Estimated by a model fitted to DFT

β-Ga2O3, complex of copper on the gallium site and a germanium atom occupying a gallium site by ML-HSE06 -> pair binding energy for a Fermi level at mid-gap 0.54 eV
Hf0.5Zr0.5O2 in hafnia's polar orthorhombic form, with Hf and Zr in alternate (001) planes, Ta on Hf's site next to interstitial Li by ML-estimated HSE06 -> equilibrium binding energy at the host's own trapped hole's level -0.02 eV
CuAu-I ordered InGaAs2, nearest-neighbor pair of a Li_i interstitial and Si on the Ga site, an ordered alloy by estimated HSE06 -> binding energy (positive if they attract) (Fermi level at the valence band's top) -0.37 eV
polar orthorhombic HfO2, As_Hf-In_Hf pair by ML-HSE06 -> association energy for As_Hf(+1) + In_Hf(-1) → As_Hf–In_Hf(0) 0.39 eV
α-Al2O3, Si_Al substitution next to a W_Al substitution by ML-predicted HSE06 -> reaction energy gain for Si_Al(+1) + W_Al(+3) → Si_Al–W_Al(+4) -1.19 eV
zinc-blende GaP, nearest-neighbor pair of an O_P substitution and an indium atom occupying a gallium site by ML-estimated HSE06 -> pair binding energy (In_Ga(0) + O_P(+1) → In_Ga–O_P(+1)) 0.37 eV
wurtzite GaN, nearest-neighbor pair of interstitial Ga and a Be_i interstitial by surrogate HSE06 -> binding energy (positive if they attract) (between neutral defects) 0.7 eV
alpha-quartz GeO2, Sn substituting for Ge next to an O interstitial by ML-estimated HSE06 -> binding energy (Fermi level at the conduction band's bottom) 0.43 eV
α-quartz SiO2 (P3221), As at an O site next to Mg replacing a Si atom by ML-estimated HSE06 -> energy lowering upon pairing, As_O(+1) + Mg_Si(+1) → As_O–Mg_Si(+2) 6.63 eV
zinc-blende GaAs, Ca_Ga substitutional defect next to Co at an interstitial site by ML-predicted HSE06 -> binding energy for E_F pinned at mid-gap 0.47 eV
zinc-blende ZnS (F-43m), one S atom in place of a host Zn atom in the first coordination shell of the S vacancy by ML-HSE06 -> association energy for S_Zn(-1) + v_S(0) → S_Zn–v_S(-1) 1.77 eV
4H-CSi, complex formed by a vanadium interstitial defect and Ti on the Si site by ML-predicted HSE06 hybrid DFT -> Eb (Fermi level in the middle of the gap, > 0 is attractive) 0.84 eV